| Crystal | Space group | Theory | Shear modulus [GPa] |
|---|---|---|---|
| Li7Mn5O13 | P-3m1 | ML-r²SCAN+rVV10 | 77 |
| SmY2Sb3O12 | P1 | ML-r²SCAN+U | 78 |
| Li2CO3 | P21/m | ML-r²SCAN | 28.5 |
| Y2Au3 | Cmce | ML-r²SCAN | 25.6 |
| Ba3Au4Ge4 | Immm | ML-r²SCAN | 25.7 |
| Hf2Si4Ag2B | I4/mmm | ML-r²SCAN | 72 |
| V4Ge2P | Pbam | ML-r²SCAN | 98 |
| CuMn4AlSe8 | F-43m | ML-r²SCAN | 22.9 |
| MnFe4Te4 | C2 | ML-r²SCAN | 17.2 |
| CaMnCuGe2 | I-4m2 | ML-r²SCAN | 48.4 |
| ordered Sr0.5Ca0.5Mg3Te4 | Pm | ML-r²SCAN+rVV10 | 13.3 |
| Y5W2O12 | Pmn21 | ML-r²SCAN+U | 72 |
| Dy3Tl5 | Cmcm | ML-r²SCAN | 23.0 |
| NbO(PO4) | P4_12_12 | ML-r²SCAN | 59 |
| Rb2Ag2NpSe4 | C2/m | ML-r²SCAN+rVV10 | 17.5 |
| Ca3SnO5 | P4/ncc | ML-r²SCAN+rVV10 | 40.1 |
| K2SO3 | P-3 | ML-r²SCAN | 14.5 |
| LiBaMnS3 | P2_1/m | ML-r²SCAN | 22.0 |
| Tl2ZrTe3 | C2/m | ML-r²SCAN | 16.1 |
| LaFe2PaO8 | I-4m2 | ML-r²SCAN | 41.4 |
| La5Sn2Si2 | Cmce | ML-r²SCAN | 24.5 |
| Ba7AsS5 | Cmcm | ML-r²SCAN+rVV10 | 19.8 |
| Sr6RhAu | C2/m | ML-r²SCAN | 10.1 |
| In2Ga2FeNiBr16 | Fmmm | ML-r²SCAN+U+rVV10 | 8.5 |
| Hf2Ti6N8Te | I4/mmm | ML-GGA-PBEsol | 93 |
| Nb4Cu3Ni2Sn4Ge | R-3m | ML-r²SCAN | 65 |
| CuAu4Ga2 | R-3m | ML-r²SCAN | 18.2 |
| Zr2Ga | P-62m | ML-r²SCAN | 58 |
| C12H20 | P-1 | ML-r²SCAN | 6.0 |
| CaAg6Si2 | P4/mmm | ML-GGA-PBEsol | 32.8 |
| Mg2ZnSn | P4mm | ML-r²SCAN | 17.1 |
| Ag8C3Si | Pm-3m | ML-r²SCAN | 37.9 |